Approximate values from a learned model for materials that may not exist (not calculations).

GdSc(LuO3)2 (R-3) / ML-HSE / predicted band gap 6.02 eV
In11V4O24 (R3) / ML-HSE / predicted band gap 2.13 eV